Surrogate-model predictions

| formula | method | remark | interface separation energy [J/m^2] |
|---|---|---|---|
| Fm-3m Rb2O (111)/Fm-3m LiI (110) interface | ML-predicted r²SCAN+rVV10 | - | 0.3 |
| Fm-3m Ac(111) on P63/mmc Sc2O2S(0001) | ML-predicted r²SCAN+rVV10 | this method failed a lab check: work of separation | 0.9 |